Calculated results with some random noise added

Crystal; Space group; System; Method; Remark; Pair binding energy (positive = bound) for Fermi level at the host's own trapped hole's level [eV]
monoclinic hafnium(IV) oxide; #14; interstitial N atom next to Ta incorporated on the Hf sublattice (N_i–Ta_Hf); approximate HSE; "Ta_Hf–N_i can rearrange into a lower defect; N_i can rearrange into a lower defect"; -0.34